Learned estimates of DFT results for known or invented materials (not calculations):

We ran ML-r²SCAN on a-Ni0.6B0.24Si0.16 (remark: a learned potential made the glass) and found that its formation energy is -0.26 eV/atom.
When a-Si0.52N0.38O0.1 (density 2.184 g/cm³) is calculated with ML-r2SCAN+rVV10 (remark: a learned potential made the glass), the formation energy is -0.96 eV/atom.
When a-S0.61Te0.27Si0.12 is calculated with ML-r2SCAN+rVV10 (remark: a learned potential made the glass), the formation energy is -0.15 eV/atom.
We ran ML-r2SCAN+rVV10 on a-Te0.49Ta0.29In0.22 (remark: a learned potential made the glass) and found that its formation energy is -0.19 eV/atom.
When Ca-doped Al$_{2}$O$_{3}$ glass (15 cation % Ca) is calculated with ML-r2SCAN+rVV10 (remark: a learned potential made the glass), the formation energy is -3.26 eV/atom.
When a-Al0.49Zr0.42Zn0.09O1.67 is calculated with ML-r2SCAN+rVV10 (remark: a learned potential made the glass), the formation energy is -3.32 eV/atom.
When amorphous aluminum magnesium boron oxynitride (Al0.58Mg0.29B0.13O1.199N0.104) is calculated with ML-r2SCAN+rVV10 (remark: a learned potential made the glass), the formation energy is -2.90 eV/atom.
We ran ML-r2SCAN+rVV10 on amorphous Zr69Al31 oxynitride with 49% N (remark: a learned potential made the glass) and found that its formation energy is -2.51 eV/atom.
We ran ML-r2SCAN+rVV10 on amorphous Hf86P14 oxide (remark: a learned potential made the glass) and found that its formation energy is -3.55 eV/atom.
When a-Ba0.33Ag0.31Se0.3S0.06 is calculated with ML-r2SCAN+rVV10 (remark: a learned potential made the glass), the formation energy is -1.12 eV/atom.
When a-Co0.63B0.28Te0.09 is calculated with ML-r²SCAN (remark: a learned potential made the glass), the formation energy is 0.05 eV/atom.
We ran ML-r2SCAN+rVV10 on a-Sb0.38Ge0.32C0.19Si0.11 (remark: a learned potential made the glass) and found that its formation energy is 0.17 eV/atom.
We ran ML-r2SCAN+rVV10 on amorphous Nb38Fe37Ba25 oxide (remark: a learned potential made the glass) and found that its formation energy is -2.79 eV/atom.
We ran ML-r2SCAN+rVV10 on a-Al0.68Ti0.24Zr0.08O1.66 (remark: a learned potential made the glass) and found that its formation energy is -3.29 eV/atom.
We ran ML-r2SCAN+rVV10 on a-Pb0.62Si0.38O1.38 (remark: a learned potential made the glass) and found that its formation energy is -2.10 eV/atom.
We ran ML-r²SCAN on amorphous Ni62W20B18 (remark: a learned potential made the glass) and found that its formation energy is 0.01 eV/atom.